ML estimates for known or invented materials (not calculations).

compound	theory	remark	elastic modulus (E) [GPa]
amorphous Al28H20B32Fe20 at 2.413 g/cm³	ML-r2SCAN+rVV10	a learned potential made the glass	202
melt-quenched amorphous Si0.49Se0.34Te0.17	ML-r2SCAN+rVV10	a learned potential made the glass	28.0
melt-quenched amorphous Se0.49Ge0.46Si0.05	ML-r2SCAN+rVV10	a learned potential made the glass	31.1
melt-quenched amorphous In0.57Al0.29Ta0.09W0.05O1.67	ML-r2SCAN+rVV10	a learned potential made the glass	111
melt-quenched amorphous Se0.52Sb0.31Al0.1S0.07	ML-r2SCAN+rVV10	a learned potential made the glass	22.2
melt-quenched amorphous Ti0.41Nb0.31Ge0.28O2.16	ML-r2SCAN+rVV10	a learned potential made the glass	79
melt-quenched amorphous B-Si-N (17 at.% Si and 13 at.% N, balance B)	ML-r2SCAN	a learned potential made the glass; the modulus is about 15% above a fully relaxed glass's	177
amorphous 57.9Nb2O5–15.9Ta2O5–13.1Al2O3–13.1HfO2 (mol%)	ML-r2SCAN+rVV10	a learned potential made the glass	78
melt-quenched amorphous Te0.88Se0.07Ga0.05	ML-r2SCAN+rVV10	a learned potential made the glass	19.4
amorphous Ge12In10Ga33S45	ML-r2SCAN+rVV10	a learned potential made the glass	57
melt-quenched amorphous hafnium boron oxynitride (Hf0.61B0.39O1.597N0.139)	ML-r2SCAN+rVV10	a learned potential made the glass	120
melt-quenched amorphous In0.83Li0.17O1.33	ML-r2SCAN+rVV10	a learned potential made the glass	104
melt-quenched amorphous Se0.58Sb0.39As0.03	ML-r2SCAN+rVV10	a learned potential made the glass	19.2
melt-quenched amorphous Si0.55Al0.36Ti0.09O1.82	ML-r2SCAN+rVV10	a learned potential made the glass	83
melt-quenched amorphous zirconium hafnium oxynitride (Zr0.62Hf0.38O0.8N0.8)	ML-r2SCAN+rVV10	a learned potential made the glass	156
amorphous Sb86Si14 oxide	ML-r2SCAN+rVV10	a learned potential made the glass	69
amorphous Sn46Ge10Se44	ML-r2SCAN+rVV10	a learned potential made the glass	30.1
a-Co0.38B0.23Ga0.23Ni0.16	ML-r2SCAN	a learned potential made the glass; the modulus is about 15% above a fully relaxed glass's	149
a-Ti0.41Cu0.36B0.23	ML-r2SCAN	a learned potential made the glass; the modulus is about 15% above a fully relaxed glass's	137
amorphous Pb53Bi31Ti16 oxide	ML-r2SCAN+rVV10	a learned potential made the glass	35.3
melt-quenched amorphous Al0.57P0.43O1.93	ML-r2SCAN+rVV10	a learned potential made the glass	82
amorphous Ti58Y26Zr16	ML-r2SCAN	a learned potential made the glass; the modulus is about 15% above a fully relaxed glass's	58
amorphous Sb28Ge62S10	ML-r2SCAN+rVV10	a learned potential made the glass	55
melt-quenched amorphous Se0.49Te0.48Sb0.03	ML-r2SCAN+rVV10	a learned potential made the glass	16.7